Estimates for ideal, clean interfaces

ML-estimated r2SCAN+rVV10 gives tetragonal TaO2(101) deposited on rhombohedral ZrCl2(0001) (remark: this method failed a lab check: work of separation) a work of separation (WoS) of 0.4 J/m2.

ML-estimated r2SCAN+rVV10 predicts that trigonal Sc2C(01-11) deposited on Mn5Si3-type Y5Si3(10-10) has a work of separation (WoS) of 2.11 J/m2.

ML-estimated r2SCAN+rVV10 predicts that Cd(0001) on Si3N4(0001) (α-silicon nitride structure) (remark: this method failed its lab check) has an interfacial cleavage energy of 0.68 J/m2.

ML-estimated r2SCAN+rVV10 gives hexagonal Pd2Si(0001) deposited on fcc Pd(100) a work of separation (WoS) of 3.56 J/m2.